Values estimated by a neural network for materials that may not exist (not first-principles results).

Y2Os3Ir (space group R-3m) was studied in ML-r2SCAN meta-GGA, where its absorptive part of the interband relative permittivity at 1 eV equals 57.

Within ML-r2SCAN meta-GGA, Al2PdY (space group #63) is found to have an absorptive part of the interband relative permittivity at 1 eV of 25.6.

Within ML-r2SCAN meta-GGA, Mn3V13 (space group #38) is found to have an absorptive part of the interband relative permittivity at 1 eV of 31.7.

MgPt3 (space group I4/mmm) was studied in ML-r2SCAN meta-GGA, where its absorptive part of the interband relative permittivity at 1 eV equals 52.5.

Within ML-r2SCAN meta-GGA, RhNi14Fe2Ca7 (space group #25) is found to have an absorptive part of the interband relative permittivity at 1 eV of 41.2.

Within ML-r2SCAN meta-GGA, ordered Hf0.5Zr0.5Ag (space group #99) is found to have an absorptive part of the interband relative permittivity at 1 eV of 20.0.

Within ML-r2SCAN meta-GGA, SrYIn3Pd (space group Cm) is found to have an absorptive part of the interband relative permittivity at 1 eV of 30.1.

Mg3Cu3In (space group R-3m) was studied in ML-r2SCAN meta-GGA, where its absorptive part of the interband relative permittivity at 1 eV equals 33.8.

NiLaS (space group #187) was studied in ML-r2SCAN+rVV10, where its absorptive part of the interband relative permittivity at 1 eV equals 8.1.

Nb4ZnC2S (space group P-6m2) was studied in ML-r2SCAN meta-GGA, where its absorptive part of the interband relative permittivity at 1 eV equals 46.2.

Within ML-r2SCAN meta-GGA, Au9Sn5Al3Pr3 (space group #22) is found to have an absorptive part of the interband relative permittivity at 1 eV of 44.8.

InCuSiPt (space group #148) was studied in ML-r2SCAN meta-GGA, where its absorptive part of the interband relative permittivity at 1 eV equals 31.9.

Within ML-r2SCAN meta-GGA, Sc2GaMg (space group P4/mmm) is found to have an absorptive part of the interband relative permittivity at 1 eV of 25.6.

Ta3Zn11Re22Ni3 (space group Amm2) was studied in ML-r2SCAN meta-GGA, where its absorptive part of the interband relative permittivity at 1 eV equals 45.5.

CuBAl2 (space group #15) was studied in ML-r2SCAN meta-GGA, where its absorptive part of the interband relative permittivity at 1 eV equals 23.9.

Within ML-r2SCAN meta-GGA, Y2Co3Ir3B4 (space group Ima2) is found to have an absorptive part of the interband relative permittivity at 1 eV of 33.7.

Within ML-r2SCAN meta-GGA, Zr2Pd2Ag (space group #127) is found to have an absorptive part of the interband relative permittivity at 1 eV of 30.4.

Within ML-r2SCAN meta-GGA, Pt5Co24 (space group #87) is found to have an absorptive part of the interband relative permittivity at 1 eV of 45.0.

Within ML-r2SCAN meta-GGA, Zn5Cu2Ca (space group #71) is found to have an absorptive part of the interband relative permittivity at 1 eV of 42.3.

InPd3Ba2Ge4 (space group #115) was studied in ML-r2SCAN meta-GGA, where its absorptive part of the interband relative permittivity at 1 eV equals 25.9.

Within ML-r2SCAN meta-GGA, MnCr2Ag6B10Ir2 (space group Amm2) is found to have an absorptive part of the interband relative permittivity at 1 eV of 32.6.

Within ML-r2SCAN meta-GGA, NbMgGe2 (space group #63) is found to have an absorptive part of the interband relative permittivity at 1 eV of 21.3.

GaNbSc (space group #129) was studied in ML-r2SCAN meta-GGA, where its absorptive part of the interband relative permittivity at 1 eV equals 33.8.

Ga2AuPdSr (space group #16) was studied in ML-r2SCAN meta-GGA, where its absorptive part of the interband relative permittivity at 1 eV equals 39.9.